Neural-network predictions for real and hypothetical materials (not first-principles results)

SbTeSe glass (atomic ratio Sb:Te:Se = 29:10:61) by an ML model of a learned potential -> mass per unit volume 5.22 g/cc
CN3O2Sc6 [C2/m] by ML-r²SCAN -> formation energy from the elements -2.40 eV atom⁻¹